Estimated by a model fitted to DFT

o-HfO2 in Pca21, C occupying one Hf site with K at a site normally held by Hf as its nearest neighbour; ML-estimated HSE06 (remark: shallow levels aren't counted); location of ε(-1/-3) above the valence band edge 2.06 eV
wurtzite AlN, Ge on Al's site next to interstitial Cr; surrogate HSE06 (remark: shallow levels aren't counted); +3/+2 ionization level above the VBM 1.22 eV
β-Ga2O3, Nb on the Ga sublattice next to an interstitial Ni atom; estimated HSE06 (remark: shallow levels aren't counted); ε(+1/0) referenced to the valence band edge 3.5 eV